Sc3 Te1 V2 (space group No. 71), Sc vacancy hopping, path: the easiest; ML-r2SCAN+rVV10 on a learned potential's paths; barrier height for migration: 0.79 eV